Neural-network predictions (not calculations):

The (0001) face of Zr10Ta4Tc4WC14 (P-3m1) was studied in an ML model of the study of adsorption in HSE06 (starting from r2SCAN's structures), where its E_ads of CO (HSE06) equals -2.11 eV.
a film of hexagonal GaN(0001)A on tetragonal CaO2(001) was studied in ML-r2SCAN+rVV10 with HSE06 band edges, where its band offset VBM(film) − VBM(substrate) equals -0.07 eV.
cubic BaSnO3(110) with a rhombohedral Ba3Nb2O8(01-12) overlayer, fit 3 was studied in ML-r2SCAN+rVV10 (remark: this method failed a lab check), where its interface separation energy equals 1.48 J m⁻².
Within ML-r2SCAN with HSE06 band edges, interstitial O in InP3O9 (Cc) (remark: further charges may be stable) is found to have a transition level ε(+/0) measured from the VBM of 1.73 eV.